Values estimated by a neural network for real and hypothetical materials

K3 Li1 (space group P4/mmm, #123) was studied in ML-r²SCAN, where its imaginary part of the interband dielectric function at 0.75 eV equals 3.62.
Within ML-r²SCAN, Ge3 La2 Pt4 Sc1 (space group P-4m2, #115) is found to have an imaginary part of the interband dielectric function at 0.75 eV of 39.9.
Within ML-r²SCAN, Sr2IrCu3Sn4 (space group P-4m2) is found to have an imaginary part of the interband dielectric function at 0.75 eV of 43.4.
Within ML-r²SCAN, Ag1 In5 Sc6 (space group P2/m, #10) is found to have an imaginary part of the interband dielectric function at 0.75 eV of 30.7.
Within ML-r²SCAN, SrCa2PdPt (space group P6/mmm) is found to have an imaginary part of the interband dielectric function at 0.75 eV of 34.9.
Co1 Cr2 Ir5 (space group Amm2, #38) was studied in ML-r²SCAN, where its imaginary part of the interband dielectric function at 0.75 eV equals 57.
Ca3Ag2Zn4 (space group C2/m) was studied in ML-r²SCAN, where its imaginary part of the interband dielectric function at 0.75 eV equals 39.5.
Within ML-r²SCAN, Fe1 S2 Sb6 (space group P-62m, #189) is found to have an imaginary part of the interband dielectric function at 0.75 eV of 29.9.
Within ML-r²SCAN, Cu1 Ga1 In4 (space group I4_1/amd, #141) is found to have an imaginary part of the interband dielectric function at 0.75 eV of 61.
Within ML-r²SCAN, Al1 Au2 Ca8 (space group C2/m, #12) is found to have an imaginary part of the interband dielectric function at 0.75 eV of 46.4.
Within ML-r²SCAN, Ag1 Au2 Ni2 (space group P4/mbm, #127) is found to have an imaginary part of the interband dielectric function at 0.75 eV of 53.
Al1 Nb1 Ni4 (space group Pmmm, #47) was studied in ML-r²SCAN, where its imaginary part of the interband dielectric function at 0.75 eV equals 46.1.
Pt2 Sb2 Sm1 (space group P4/nmm, #129) was studied in ML-r²SCAN, where its imaginary part of the interband dielectric function at 0.75 eV equals 39.1.
Al1 Ni1 Rh2 (space group P4/mmm, #123) was studied in ML-r²SCAN, where its imaginary part of the interband dielectric function at 0.75 eV equals 44.2.
Within ML-r²SCAN, C1 Ge2 La2 Ru2 (space group C2/m, #12) is found to have an imaginary part of the interband dielectric function at 0.75 eV of 27.3.
O7 Y5 (space group C2/m, #12) was studied in ML-r²SCAN, where its imaginary part of the interband dielectric function at 0.75 eV equals 2.27.